Estimated by a model fitted to DFT

When Ni$_{2}$In$_{3}$ (01-11) (P-3m1)/LaZn (110) (Pm-3m) is calculated with ML-predicted r²SCAN+rVV10, the work of separation is 2.14 J/m².
When Nb$_{21}$S$_{8}$ (100) (I4/m)/DyH$_{2}$ (111) (Fm-3m) is calculated with ML-predicted r²SCAN+rVV10, the work of separation is 1.87 J/m².
We ran ML-predicted r²SCAN+rVV10 on Rb$_{2}$Te (111) (Fm-3m)/ZrO$_{2}$ (111) (Fm-3m) and found that its work of separation is 0.26 J/m².
When Hf$_{3}$AlN (021) (Cmcm)/Hf (10-10) (P6$_{3}$/mmc) is calculated with ML-predicted r²SCAN+rVV10, the work of separation is 4.72 J/m².